Properties predicted by machine learning.

compound	functional	remark	reversible work per unit area to separate the interface into two free surfaces [J/m2]
Al(001) on B-ended TiB2(0001) (aluminium diboride structure)	ML-r2SCAN+rVV10	this method failed a lab check	3.6